According to ML-r2SCAN with HSE06's shift, amorphous 75.4B2O3–24.6GeO2 (mol%) (remark: a learned potential made the glass; this method failed a lab check) has an estimated Tauc band gap of 6.66 eV.